Surrogate-model predictions

- Pm3̄m HoTl(111)/P6/mmm HfB₂(0001): estimated r²SCAN+rVV10 work of separation 3.75 J/m²
- P42/mnm Bi2MgO6(100) on P3121 BeF2(10-10): estimated r²SCAN+rVV10 work of separation 1.64 J/m²
- Pnma BaCO₃(001)/P4bm Ba₂TiSi₂O₈(110): estimated r²SCAN+rVV10 work of separation 1.33 J/m²
- F4̄3m SiC(100)/P6₃/mmc BN(0001): estimated r²SCAN+rVV10 work of separation 1.31 J/m²
- TiAl-terminated Ti₃AlN(111) covered by TiAl(101): estimated r²SCAN+rVV10 (remark: this method has passed no lab check, and failed one on pairs that react) work of separation 3.97 J/m²
- HfC(001) covered by Al(001): estimated r²SCAN+rVV10 (remark: this method has passed no lab check, and failed one on pairs that react) work of separation 2.17 J/m²
- P6̄2m TaN(112̄0)/P4/mmm MnAl(001): estimated r²SCAN+rVV10 work of separation 3.5 J/m²
- Fm3̄m NbC(100)/Cmcm Hf₃AlN(001): estimated r²SCAN+rVV10 work of separation 3.09 J/m²
- Fm3̄m PbTe(110)/Pnnm CaBr₂(110): estimated r²SCAN+rVV10 work of separation 0.3 J/m²
- Pnma LaGaO₃(001)/Pmmm KAuO₂(001): estimated r²SCAN+rVV10 work of separation 0.33 J/m²
- Pmmn CuTe(001) on F-43m AlAs(100): estimated r²SCAN+rVV10 (remark: this method failed a lab check: work of separation) work of separation 0.47 J/m²
- N-terminated tungsten carbide-type TaN(101̄2) covered by Ca(001): estimated r²SCAN+rVV10 (remark: this method has passed no lab check, and failed one on pairs that react) work of separation 2.78 J/m²
- Fm-3m CoSi2(110) on Fm-3m MnSe(100): estimated r²SCAN+rVV10 (remark: this method failed a lab check: work of separation) work of separation 1.33 J/m²
- P6₃/mmc Ru(101̄1)/C2/m MgV₂O₆(001): estimated r²SCAN+rVV10 (remark: this method failed a lab check: work of separation) work of separation 1.6 J/m²
- P3₁21 BaZnO₂(011̄2)/F4̄3m AlAs(110): estimated r²SCAN+rVV10 work of separation 1.5 J/m²
- P4₃2₁2 Y₂Ge₂O₇(001)/Fm3̄m NaH(100): estimated r²SCAN+rVV10 work of separation 0.89 J/m²